Example 2.3. Zn$_{0.9}$Cu$_{0.1}$Se has an ML-estimated thermal conductivity of 8 W m⁻¹ K⁻¹. Chapter 3 focuses on Ho2Mn3Si3O12, with an ML-estimated thermal conductivity of 0.0299 W/(cm K). Figure 3. Structure of pyrochlore Y$_2$Zr$_2$O$_7$, whose ML-estimated thermal conductivity is 3.20 W/(m K). This thesis concerns RbTl5Se3 (P42/mnm), which has an ML-estimated thermal conductivity of 0.357 W/m·K. In SnH9Cl3O4 the ML-estimated thermal conductivity κ is 0.52 W/(m K) at room temperature. The ML-estimated heat conductivity characteristic of Ba$_6$Sc$_2$Mn$_3$Si$_2$Te$_{16}$ is 0.96 W/(m K).